amorphous silicon tantalum oxynitride (Ta/(Si+Ta) = 0.22, N/(N+O) = 0.5) by ML-r2SCAN+rVV10 (remark: a learned potential made the glass) => density 4.36 g/cm3
Ca2PbF6 in P-3m1 by ML-r2SCAN+rVV10 => average electron effective mass 0.99 m0
SrZnP3O2N5 in P212121, C_N by ML-r2SCAN with HSE06 band edges (remark: further charges may be stable) => E(1+/0) - E_VBM 0.56 eV
manganese telluride Mn3Te in Pm-3m by ML-r²SCAN => estimated band gap Eg 0.00 eV
vanadium molybdenum oxide V2MoO8 in Cmm2 by ML-HSE06 => ε∞ 5.31
amorphous Ta0.41Mg0.38Zr0.21 by ML-r²SCAN (remark: a learned potential made the glass; the modulus is about 15% above a fully relaxed glass's) => Young's modulus 75 GPa
amorphous Ge0.08Si0.12Sb0.26Te0.54 by an ML model of a learned potential => density 5.30 g/cm3
InPaO4 in P-1, neutral Pa vacancy, Pa-rich by ML-r²SCAN => energy of formation 15.96 eV
bismuth zirconium oxide BiZrO4 in P2/c by ML-r2SCANh => static dielectric constant ε0 29.3
cubic SiC2N4 (100) deposited on tetragonal CdZnTe2 (100) [zincblende (110)] by ML-r2SCAN+rVV10 with HSE06 band edges => valence-band edge of the film above that of the substrate -1.84 eV
Al2SbP in P-4m2, Vac_Sb^×, Sb-rich by ML-r2SCAN+rVV10 => energy of formation 3.38 eV
Nb3Rh on AlGaN2(000-1) by ML-r2SCAN with HSE06 band edges (remark: this method failed a lab check) => Ec − EF at the interface 1.73 eV
BeGa2S4 in I-4 by ML-r2SCAN, quasi-harmonic to first order => r2SCAN-calculated average linear thermal expansivity at T = 300 K 7.4 10⁻⁶/K
bilayer HfTiSe4 by ML-r2SCAN+rVV10 (remark: this method failed a lab check) => work of separation W_sep 0.306 J/m²
rubidium copper telluride RbCuTe3 in P21/c, (120) surface, from the bulk band edges by ML-HSE06 => ionization potential (IP) 4.46 eV
WGe2/6H-SiC (0001) stack by ML-r2SCAN with HSE06 band edges (remark: this method failed a lab check) => Ec − EF at the interface 1.25 eV
Ag5Re2Os8Al5 intermetallic in Fmm2, (100) surface by ML-r²SCAN => surface energy 1.34 J/m²
CaZr0.5Ge0.5O3/Ba0.5Sr0.5TiO3 heterostructure (substrate: Ba0.5Sr0.5TiO3(001)) by an ML model of a dielectric-dependent hybrid + spin-orbit coupling (remark: this method failed a lab check) => valence-band edge of the first layer above that of the second layer -0.84 eV
indium aluminum phosphide In3AlP4 in P-43m, (100) surface by ML-r²SCAN => surface energy 1.05 J/m²
SrTiSiO5 in C2/c, Nb on Ti's site by ML-r2SCAN with HSE06 band edges (remark: further charges may be stable) => E(1+/0) - E_VBM 3.74 eV
C12H8MnSb4O2 in P21/c by ML-HSE06 => estimated band gap Eg 1.98 eV
Hf2Zr in Cmcm, Zr migration by the vacancy mechanism, path: the easiest by ML-r2SCAN on a learned potential's paths => Em 1.07 eV
KTa2Te3S5 in Pmna by ML-r²SCAN => ħω_p 1.99 eV
Ti3Ga on amorphous HfO2 by ML-r²SCAN (remark: a learned potential made the glass; this method failed a lab check) => Φm,eff 3.60 eV
In0.0625Ga0.9375As/In0.4375Al0.4375Ga0.125As0.0625P0.9375 on GaAs(001) by ML-HSE06 + spin-orbit coupling (remark: this method failed a lab check) => valence-band edge of the first layer above that of the second layer 0.71 eV
Zr3Mn2Co6PSb4 in R3m by ML-r²SCAN => estimated band gap Eg 0.00 eV
amorphous Mg66Ta21Si13 oxide by ML-r2SCAN+rVV10 (remark: a learned potential made the glass) => Young's modulus 117 GPa
V6TaS in Pm-3m by ML-PBEsol => shear modulus G 69 GPa
K2CdSiTe4 in I-42m, (321) surface by ML-r²SCAN => surface energy 0.27 J/m²
PbHfO3/NaTa0.5Sb0.5O3 on PbHfO3(001) by an ML model of a dielectric-dependent hybrid + spin-orbit coupling (remark: this method failed a lab check) => conduction-band edge of the second layer above that of the first layer -0.26 eV
amorphous B0.39Al0.38Nb0.15Si0.08O1.69 by ML-r²SCAN (remark: a learned potential made the glass) => total dielectric constant (electronic + ionic) 6.94
amorphous Ba0.49Si0.47Ca0.04O1.47 by ML-r2SCAN+rVV10 (remark: a learned potential made the glass) => density 4.27 g/cm3